Estimated by a model fitted to DFT

Compound & Symmetry & System & Theory & Migration barrier [eV] \\
\hline
zircon-type hafnium silicate & - & interstitial tantalum diffusion, 4+ charge state & ML-r²SCAN & 0.85 \\
rhombohedral yttrium oxyfluoride & - & interstitial chromium diffusion, neutral charge state & ML-estimated HSE & 1.81 \\
HfO2 & Pca21 & N migration by the interstitial mechanism, polar orthorhombic, charge -1 & ML-estimated r²SCAN & 0.93 \\
indium phosphide & - & interstitial germanium diffusion, 2- charge state & surrogate HSE & 1.12 \\
diamond-cubic carbon & - & interstitial sulfur diffusion, 1+ charge state & ML-predicted r²SCAN & 2.16 \\
gallium nitride & - & interstitial iron diffusion, 3+ charge state & ML-r²SCAN & 1.55 \\
SnO & P4/nmm & Mn migration by the interstitial mechanism, tetragonal, charge +1 & estimated r²SCAN & 0.55 \\
germanium & - & interstitial hafnium diffusion, neutral charge state & estimated r²SCAN & 1.76 \\